1. PbF₇ (0001) [P-6m2, No. 187]: ML-RPBE nitrogen adsorption energy calculated with the RPBE functional 2.40 eV